crystal & functional & remark & result \\
\hline
BaSnO$_3$/LaScO$_3$ on Ba$_{0.5}$Pb$_{0.5}$Hf$_{0.75}$Ge$_{0.25}$O$_3$(001) & an ML model of a dielectric-dependent hybrid + spin-orbit coupling & this method failed a lab check & valence band offset of BaSnO$_3$ with respect to LaScO$_3$ -0.57 eV \\
LaAl$_{0.5}$In$_{0.5}$O$_3$/CaZr$_{0.75}$Sn$_{0.25}$O$_3$ on KTaO$_3$(001) & an ML model of a dielectric-dependent hybrid + spin-orbit coupling & this method failed a lab check & valence band offset of LaAl$_{0.5}$In$_{0.5}$O$_3$ with respect to CaZr$_{0.75}$Sn$_{0.25}$O$_3$ 0.50 eV \\
SrHf0.5Ti0.5O3/LaScO3 on SrTiO3(001) & an ML model of a dielectric-dependent hybrid + spin-orbit coupling & this method failed a lab check & valence band offset of SrHf$_{0.5}$Ti$_{0.5}$O$_3$ with respect to LaScO$_3$ -0.24 eV \\
β-Al$_{0.25}$In$_{0.5}$Ga$_{1.25}$O$_3$/β-Al$_{1.25}$In$_{0.5}$Ga$_{0.25}$O$_3$ on β-Al$_{1.25}$In$_{0.5}$Ga$_{0.25}$O$_3$($\bar{2}$01) & an ML model of a dielectric-dependent hybrid + spin-orbit coupling & this method failed a lab check & valence band offset of β-Al$_{0.25}$In$_{0.5}$Ga$_{1.25}$O$_3$ with respect to β-Al$_{1.25}$In$_{0.5}$Ga$_{0.25}$O$_3$ 0.30 eV \\
BaTiO$_3$/PbTiO$_3$ on Ba$_{0.5}$Pb$_{0.5}$Hf$_{0.25}$Sn$_{0.75}$O$_3$(001) & an ML model of a dielectric-dependent hybrid + spin-orbit coupling & this method failed a lab check & valence band offset of BaTiO$_3$ with respect to PbTiO$_3$ -0.69 eV \\
BaZr0.25Ti0.75O3/La0.5Bi0.5GaO3 on KTaO3(001) & an ML model of a dielectric-dependent hybrid + spin-orbit coupling & this method failed a lab check & valence band offset of BaZr$_{0.25}$Ti$_{0.75}$O$_3$ with respect to La$_{0.5}$Bi$_{0.5}$GaO$_3$ -0.72 eV \\
Sr0.5Ca0.5Zr0.75Sn0.25O3/Ba0.5Pb0.5SnO3 on LaScO3(001) & an ML model of a dielectric-dependent hybrid + spin-orbit coupling & this method failed a lab check & valence band offset of Sr$_{0.5}$Ca$_{0.5}$Zr$_{0.75}$Sn$_{0.25}$O$_3$ with respect to Ba$_{0.5}$Pb$_{0.5}$SnO$_3$ -0.60 eV \\
NaTa$_{0.25}$Sb$_{0.75}$O$_3$/PbZr$_{0.5}$Ti$_{0.5}$O$_3$ on BaTiO$_3$(001) & an ML model of a dielectric-dependent hybrid + spin-orbit coupling & this method failed a lab check & valence band offset of NaTa$_{0.25}$Sb$_{0.75}$O$_3$ with respect to PbZr$_{0.5}$Ti$_{0.5}$O$_3$ -1.51 eV \\
Ca$_{0.5}$Pb$_{0.5}$SnO$_3$/Sr$_{0.5}$Ca$_{0.5}$Sn$_{0.25}$Ti$_{0.75}$O$_3$ on SrTiO$_3$(001) & an ML model of a dielectric-dependent hybrid + spin-orbit coupling & this method failed a lab check & valence band offset of Ca$_{0.5}$Pb$_{0.5}$SnO$_3$ with respect to Sr$_{0.5}$Ca$_{0.5}$Sn$_{0.25}$Ti$_{0.75}$O$_3$ 1.00 eV \\
KTaO$_3$/La$_{0.5}$Y$_{0.5}$ScO$_3$ on CaSnO$_3$(001) & an ML model of a dielectric-dependent hybrid + spin-orbit coupling & this method failed a lab check & valence band offset of KTaO$_3$ with respect to La$_{0.5}$Y$_{0.5}$ScO$_3$ -0.15 eV \\
β-Al$_{1.5}$Ga$_{0.5}$O$_3$/β-Al$_{0.75}$In$_{0.5}$Ga$_{0.75}$O$_3$ on β-Al$_{0.25}$In$_{0.25}$Ga$_{1.5}$O$_3$(010) & an ML model of a dielectric-dependent hybrid + spin-orbit coupling & this method failed a lab check & valence band offset of β-Al$_{1.5}$Ga$_{0.5}$O$_3$ with respect to β-Al$_{0.75}$In$_{0.5}$Ga$_{0.75}$O$_3$ -0.16 eV \\
LaGa$_{0.5}$Sc$_{0.5}$O$_3$/CaZr$_{0.25}$Sn$_{0.75}$O$_3$ on GdScO$_3$(001) & an ML model of a dielectric-dependent hybrid + spin-orbit coupling & this method failed a lab check & valence band offset of LaGa$_{0.5}$Sc$_{0.5}$O$_3$ with respect to CaZr$_{0.25}$Sn$_{0.75}$O$_3$ 0.73 eV \\
CaHfO$_3$/PbHf$_{0.75}$Sn$_{0.25}$O$_3$ on Ba$_{0.5}$Sr$_{0.5}$TiO$_3$(001) & an ML model of a dielectric-dependent hybrid + spin-orbit coupling & this method failed a lab check & valence band offset of CaHfO$_3$ with respect to PbHf$_{0.75}$Sn$_{0.25}$O$_3$ -1.00 eV \\
PbZrO$_3$/SrHfO$_3$ on LaInO$_3$(001) & an ML model of a dielectric-dependent hybrid + spin-orbit coupling & this method failed a lab check & valence band offset of PbZrO$_3$ with respect to SrHfO$_3$ 1.22 eV \\
β-Al$_{1.5}$Ga$_{0.5}$O$_3$/β-Al$_{0.5}$In$_{0.25}$Ga$_{1.25}$O$_3$ on β-Ga$_2$O$_3$(010) & an ML model of a dielectric-dependent hybrid + spin-orbit coupling & this method failed a lab check & valence band offset of β-Al$_{1.5}$Ga$_{0.5}$O$_3$ with respect to β-Al$_{0.5}$In$_{0.25}$Ga$_{1.25}$O$_3$ -0.22 eV \\
β-Ga$_2$O$_3$/β-AlGaO$_3$ on β-Al$_{1.25}$Ga$_{0.75}$O$_3$($\bar{2}$01) & an ML model of a dielectric-dependent hybrid + spin-orbit coupling & this method failed a lab check & valence band offset of β-Ga$_2$O$_3$ with respect to β-AlGaO$_3$ 0.22 eV \\
LaIn$_{0.5}$Y$_{0.5}$O$_3$/AgTa$_{0.25}$Nb$_{0.75}$O$_3$ on Ba$_{0.5}$Pb$_{0.5}$Zr$_{0.5}$Sn$_{0.5}$O$_3$(001) & an ML model of a dielectric-dependent hybrid + spin-orbit coupling & this method failed a lab check & valence band offset of LaIn$_{0.5}$Y$_{0.5}$O$_3$ with respect to AgTa$_{0.25}$Nb$_{0.75}$O$_3$ -0.76 eV \\
β-Al0.25Ga1.75O3/β-Al0.75In0.5Ga0.75O3 on β-Al0.75Ga1.25O3(−201) & an ML model of a dielectric-dependent hybrid + spin-orbit coupling & this method failed a lab check & valence band offset of β-Al$_{0.25}$Ga$_{1.75}$O$_3$ with respect to β-Al$_{0.75}$In$_{0.5}$Ga$_{0.75}$O$_3$ -0.38 eV \\
KNbO$_3$/AgTa$_{0.25}$Sb$_{0.75}$O$_3$ on SrTiO$_3$(001) & an ML model of a dielectric-dependent hybrid + spin-orbit coupling & this method failed a lab check & valence band offset of KNbO$_3$ with respect to AgTa$_{0.25}$Sb$_{0.75}$O$_3$ -0.51 eV \\
KNbO$_3$/LaAl$_{0.5}$Y$_{0.5}$O$_3$ on PrScO$_3$(001) & an ML model of a dielectric-dependent hybrid + spin-orbit coupling & this method failed a lab check & valence band offset of KNbO$_3$ with respect to LaAl$_{0.5}$Y$_{0.5}$O$_3$ 0.28 eV \\
CaHfO3/La0.5Bi0.5GaO3 on YGaO3(001) & an ML model of a dielectric-dependent hybrid + spin-orbit coupling & this method failed a lab check & valence band offset of CaHfO$_3$ with respect to La$_{0.5}$Bi$_{0.5}$GaO$_3$ -0.99 eV \\
CaZr$_{0.75}$Ti$_{0.25}$O$_3$/LaAl$_{0.75}$In$_{0.25}$O$_3$ on SrTiO$_3$(001) & an ML model of a dielectric-dependent hybrid + spin-orbit coupling & this method failed a lab check & valence band offset of CaZr$_{0.75}$Ti$_{0.25}$O$_3$ with respect to LaAl$_{0.75}$In$_{0.25}$O$_3$ -0.13 eV \\
NaSbO₃/BiSc₀.₇₅Al₀.₂₅O₃ heterostructure, pseudomorphic on KTaO₃(001) & an ML model of a dielectric-dependent hybrid + spin-orbit coupling & this method failed a lab check & valence band offset of NaSbO$_3$ with respect to BiAl$_{0.25}$Sc$_{0.75}$O$_3$ -1.41 eV \\
LaYO$_3$/BaTiO$_3$ on PbSnO$_3$(001) & an ML model of a dielectric-dependent hybrid + spin-orbit coupling & this method failed a lab check & valence band offset of LaYO$_3$ with respect to BaTiO$_3$ -0.42 eV \\